Predictions of a model fitted to DFT for materials that may not exist:

Calculations on LuPt5Si (P4/mmm) with ML-r²SCAN yield an ε″(633 nm) of 28.9.
With ML-r²SCAN+rVV10, we obtain for Co5SiP2 (P-4m2) an ε″(633 nm) of 23.2.
With ML-r²SCAN, we obtain for Ba2CuGa7 (P-4m2) an ε″(633 nm) of 25.2.
Calculations on CaPd2As (Pnma) with ML-r²SCAN yield an ε″(633 nm) of 15.2.